Eu2Rh3Si (R-3m)
functional: ML-r2SCAN meta-GGA
rigidity modulus: 51 GPa

La₃LiNa₃HS₇ (P1, #1)
functional: ML-r2SCAN+rVV10
rigidity modulus: 23.9 GPa

NiTiF6 (Cmmm)
functional: ML-r2SCAN+U
rigidity modulus: 40.0 GPa

SrMnN2 (P21/c)
functional: ML-r2SCAN meta-GGA
rigidity modulus: 26.2 GPa

Ir₃Ni₃TcAlY₈ (P2₁/m, #11)
functional: ML-r2SCAN meta-GGA
rigidity modulus: 35.5 GPa

AgCoLiKF₆ (P3, #143)
functional: ML-r2SCAN+U
rigidity modulus: 20.1 GPa

TlSrF₅ (Pban, #50)
functional: ML-r2SCAN meta-GGA
rigidity modulus: 30.0 GPa

Pd₉Hf₄Fe₃Mn₂ (P4/mmm, #123)
functional: ML-r2SCAN meta-GGA
rigidity modulus: 70 GPa

HfTe₂Se₆ (C2/m, #12)
functional: ML-r2SCAN+rVV10
rigidity modulus: 18.1 GPa

AgRh₂Si (P4/mmm, #123)
functional: ML-r2SCAN meta-GGA
rigidity modulus: 71 GPa

Ca₄SbTe₃ (I4/mmm, #139)
functional: ML-r2SCAN+rVV10
rigidity modulus: 21.5 GPa

Mg₄CaSi₃ (P4/mmm, #123)
functional: ML-r2SCAN meta-GGA
rigidity modulus: 42.1 GPa

CrNb14N15 (P-62m)
functional: ML-r2SCAN meta-GGA
rigidity modulus: 200 GPa

VNpLiNa₂O₇ (Pna2₁, #33)
functional: ML-r2SCAN meta-GGA
rigidity modulus: 24.4 GPa

Co₂ZrNdAs₃ (P4/nmm, #129)
functional: ML-r2SCAN meta-GGA
rigidity modulus: 65 GPa

AuAlZrS3 (Cmcm)
functional: ML-r2SCAN meta-GGA
rigidity modulus: 32.6 GPa